orthorhombic Co2Si(100)/orthorhombic Ca2Ga2O5(010) interface by ML-r2SCAN+rVV10 with HSE06 band edges (remark: this method failed a lab check) → electron Schottky barrier 1.07 eV
(061) Ir5Co3Ca2 surface in Cmc2_1 by ML-r2SCAN → surface energy 1.80 J/m²
BiGdOS2 in P4/nmm by ML-HSE06+D3 → formation enthalpy -1.83 eV per atom
IrAl3O6 in R-3 by ML-r2SCAN (remark: without LO-TO splitting) → highest Γ-point phonon frequency 792 cm^-1
In0.1875Al0.1875Ga0.625N/In0.1875Ga0.8125N heterojunction on ZnO(0001) by ML-HSE06+SOC (remark: this method failed a lab check) → CBO (second layer − the first layer) -0.23 eV
(101) MoVGeSi3 surface in P4mm by ML-r2SCAN → surface energy 2.07 J/m²
InP in R3m, point defect P_In, in the growth environment that most promotes this defect by ML-r2SCAN with HSE06 band edges (remark: further charges may be stable) → energy of defect formation with the Fermi level at the gap centre 1.60 eV
LiNbO7Se2 in Cmcm by ML-HSE06 → predicted band gap 3.99 eV
Ru3PdCdTi4O14 in Imm2 by ML-r2SCAN+U → bulk modulus B0 207 GPa
MnCaSbF in P4/nmm, Mn_Sb + Sb_Mn antisite pair, charge: 0 by ML-r2SCAN → E_f (close antisite pair) 4.95 eV
LaGaO3/PbTiO3 heterojunction on SrTi0.5Ge0.5O3(001) by an ML model of a dielectric-dependent hybrid+SOC (remark: this method failed a lab check) → CBO (second layer − the first layer) -2.19 eV
InNaK2Sb2 in Cmce by ML-r2SCAN → effective mass of electrons 0.241 m₀
Sn(100) coating on NaCl(001) by ML-r2SCAN+rVV10 with HSE06 band edges → electron Schottky barrier 3.13 eV
CuHoTeS in P3m1, point defect S_Te, in the growth environment that most promotes this defect by ML-r2SCAN+rVV10 with HSE06 band edges (remark: further charges may be stable) → energy of defect formation with the Fermi level at the gap centre 0.15 eV
Ni6Fe10LuAcLi12O30 in C2/c by ML-r2SCAN → rigidity modulus 82 GPa
(22-1) Mn6Sb2S9 surface in Cc by ML-r2SCAN+rVV10 → ionization potential 5.26 eV
Bi4Pd4Zr3 in I-42m, point defect Bi_i by ML-r2SCAN with HSE06 band edges (remark: further charges may be stable) → (+/0) CTL above the VBM 0.53 eV
(11-23) MoKTeO6 surface in P-31c by ML-r2SCAN → surface energy 0.37 J/m²
hexagonal WC(11-20) on a β′-TaRu(101) substrate by ML-r2SCAN+rVV10 (remark: this method failed a lab check) → separation work 5.15 J/m²
Sc2B3C in Imm2 by ML-r2SCAN+rVV10 → rigidity modulus 187 GPa
amorphous Al77Zn12Zr6Ta5 oxide by ML-r2SCAN (remark: a learned potential made the glass) → static relative permittivity 10.4
Ba4Bi19Pd9 in Im-3 by ML-r2SCAN+rVV10 → formation enthalpy -0.46 eV per atom
amorphous Si60La32Sc8 oxide by ML-r2SCAN (remark: a learned potential made the glass) → predicted band gap including tail states 4.54 eV
Re3ThO3 in Cmme, point defect Vac_O^{0}, oxygen-rich environment by ML-r2SCAN → E_f 5.51 eV
MoCdSCl in P6_3/m by ML-r2SCAN → bulk modulus B0 23.6 GPa
Ca6P4I9Br8Cl3 in P-3m1 by ML-r2SCAN → rigidity modulus 4.57 GPa
Ir(001) coating on Ti5Si3(10−10) by ML-r2SCAN+rVV10 (remark: this method failed a lab check) → ideal work of separation (W_sep) 5.86 J/m²
K4Zn2SnGe in R3 by ML-HSE06 → predicted band gap 0.80 eV
(10-1) Mo4FeMn3SrO21 surface in P2_1 by ML-r2SCAN+U → surface energy 0.56 J/m²
GaLuCdS4 in Pnma, temperature: 300 K by ML-r2SCAN → lattice thermal conductivity κ_pure of isotopically pure material 3.04 W/mK
non-crystalline Ge33Se22Si12Te33 by an ML model of a learned potential → volumetric mass density 4.62 g/cm^3
Co23C6 in Fm-3m, (111) surface by ML-r2SCAN → energy of fluorine adsorption with the regularized-restored SCAN (r²SCAN) functional -0.91 eV